Estimates for ideal, clean interfaces

When a Sr(001)/OsB₂(110) (ruthenium diboride structure) stack is calculated with ML-r2SCAN+rVV10 (remark: this method has passed no lab check, and failed one on pairs that react), the interface separation energy is 2.06 J m-2.
When the ThRh₃(111) [Pm3̄m]/HoHg(110) [Pm3̄m] interface is calculated with ML-r2SCAN+rVV10, the work of separation per unit area is 3.12 J m-2.
We ran ML-r2SCAN+rVV10 on the Ti(0001) [P6₃/mmc]/AgAuF₄(112) [I4/mcm] interface (remark: this method failed a lab check: work of separation) and found that its work of separation per unit area is 6.93 J m-2.
When the CuSe₂(010) [Pnnm]/AgGaTe₂(110) [I4̄2d] interface is calculated with ML-r2SCAN+rVV10 (remark: this method failed a lab check: work of separation), the work of separation per unit area is 0.27 J m-2.
We ran ML-r2SCAN+rVV10 on the Os(101̄0) [P6₃/mmc]/Nb₃B₂(111) [P4/mbm] interface and found that its work of separation per unit area is 6.23 J m-2.
When the Zr(0001) [P6₃/mmc]/Zr₃Te(110) [I4̄] interface is calculated with ML-r2SCAN+rVV10, the work of separation per unit area is 3.64 J m-2.
We ran ML-r2SCAN+rVV10 on Fm-3m Na2S(110) on I4/mmm Ca4Bi2O(001) and found that its work of separation per unit area is 0.48 J m-2.
We ran ML-r2SCAN+rVV10 on the TaIr₃(100) [Pm3̄m]/ZrMo₂(111) [Fd3̄m] interface and found that its work of separation per unit area is 6 J m-2.
We ran ML-r2SCAN+rVV10 on the IrGe₄(101̄1) [P3₁21]/NaI(100) [Fm3̄m] interface (remark: this method failed a lab check: work of separation) and found that its work of separation per unit area is 0.37 J m-2.
When Fm-3m Al(100) on Im-3m Nb(110) is calculated with ML-r2SCAN+rVV10, the work of separation per unit area is 4.09 J m-2.
We ran ML-r2SCAN+rVV10 on the CuS(0001) [P6₃/mmc]/Bi₂Te₂Se(0001) [R3̄m] interface (remark: this method failed a lab check: work of separation) and found that its work of separation per unit area is 0.61 J m-2.
When the Ir(100) [Fm3̄m]/LaZn(111) [Pm3̄m] interface is calculated with ML-r2SCAN+rVV10, the work of separation per unit area is 4.25 J m-2.